Predictions of a model fitted to DFT:

bilayer Td-AlTe2 / ML-r²SCAN+rVV10 (remark: this method failed a lab check) / work of separation 0.283 J m-2
Ta$_{2}$PCl$_{2}$ bilayer / ML-r²SCAN+rVV10 (remark: this method failed a lab check) / work of separation 0.294 J m-2
two-layer CdSO3(H2O) slab / ML-r²SCAN+rVV10 (remark: this method failed a lab check) / work of separation 0.349 J m-2
bilayer Y2CI2 / ML-r²SCAN+rVV10 (remark: this method failed a lab check) / work of separation 0.225 J m-2
HfNBr bilayer / ML-r²SCAN+rVV10 (remark: this method failed a lab check) / work of separation 0.254 J m-2
SnBi$_{2}$S$_{4}$ bilayer / ML-r²SCAN+rVV10 (remark: this method failed a lab check) / work of separation 0.280 J m-2
PSe$_{2}$ bilayer / ML-r²SCAN+rVV10 (remark: this method failed a lab check) / work of separation 0.276 J m-2
Ni$_{3}$SBr$_{7}$ bilayer / ML-r²SCAN+rVV10 (remark: this method failed a lab check) / work of separation 0.251 J m-2